To the reader: each result here is what a machine-learned model estimates the named functional would give, not a calculation or measurement. Some random noise has been added.

The binding energy (positive if they attract) (between neutral defects) that estimated hybrid DFT (HSE06) assigns to a pair made of the silver interstitial and sulfur replacing oxygen in ordered Hf0.5Zr0.5O2 (#7, modeled as an ordered alloy) is 0.3 eV.
The table lists the estimated hybrid DFT (HSE06) interstitial trapping energy (energy before capture minus energy after, neutral charge states throughout) for the complex formed when the Ta_i defect joins a dopant-vacancy complex of composition P2V in elemental silicon as 2.8 eV.
Estimated hybrid DFT (HSE06) binding energy (positive if they attract) (between neutral defects) for the N_O–Sc_i complex in α-SnO: 0.6 eV.
The estimated DFT (r2SCAN) functional places the best-site segregation energy for B on a host lattice site sitting between the Pd5B2 film and the Ge(001) surface (remark: an idealized interface) at -0.13 eV.
The estimated hybrid DFT (HSE06) value of the pairing energy for neutral pair from neutral constituents (energy cost of separating the pair) for the Cu-C pair (Cu_i–C_As) in AsGa is 1.1 eV.
[estimated DFT (r2SCAN)] The interfacial work of separation for Au(001)/Hf-terminated SrHfO3(101) with a sheet density of 1.2e15 O atoms per cm² between film and substrate (remark: not checked against measurements) is 1.2 J m⁻².
The value we adopt for the estimated DFT (r2SCAN) minimum segregation energy (interface minus semiconductor interior, at the most favourable site) of an extra Ag atom between lattice sites at the interface between Bi (arsenic type) and Ge(111) (remark: an idealized interface) is -1.8 eV.
Estimated neutral binding energy (referenced to the two isolated neutral defects, positive if pairing is favoured) for an extra H atom on the monolayer directly beside the P_Mo substitutional defect in 1L-MoSe2 (estimated hybrid DFT (HSE06)): 2.1 eV.
Based on estimated hybrid DFT (HSE06), the binding energy E_b (neutral defects, energy released on pairing) for a complex of the Zn interstitial and O-site Cl in rutile GeO2 is estimated at -0.37 eV.
Note that the estimated DFT (r2SCAN) interfacial segregation energy for an interface between ScPt3 and Si(001) containing interstitial Li (remark: an idealized interface) is -1.2 eV.
Turning to the Ga_Ge substitutional defect at the junction of Nb3Ga and Ge(110) (remark: an idealized interface), the estimated DFT (r2SCAN) interface segregation energy (lowest-energy interface site minus semiconductor bulk site) amounts to -0.75 eV.
Modelling the In-Ru pair (In_Al–Ru_Al) in aluminium arsenide with estimated hybrid DFT (HSE06), one finds that the pairing energy for neutral pair from neutral constituents (isolated defects minus complex) is 0.4 eV.
Going by estimated hybrid DFT (HSE06), the total binding energy (fully separated minus clustered, neutral charge states throughout) for a vacant site bordered by one P and two C in substitutional positions in diamond cubic silicon should be 2.5 eV.
Estimated hybrid DFT (HSE06) | the Na-Mn pair (Naᵢ–Mnᵢ) in rutile SnO₂ (P4₂/mnm) | binding energy of the complex (neutral pair from neutral constituents, energy released on pairing) | about 0.65 eV
With estimated DFT (r2SCAN), the segregation energy (minimum dopant energy over interface sites minus its energy within the semiconductor) for a single Zr interstitial where Ni3Ge meets Si(110) (remark: an idealized interface) is about -2.9 eV.
Estimated hybrid DFT (HSE06) interstitial detachment energy (cost of moving the added interstitial far from the cluster, all species neutral) for the Cl_i defect added to the dopant-decorated vacancy Se3V in α-germanium: about 2.8 eV.
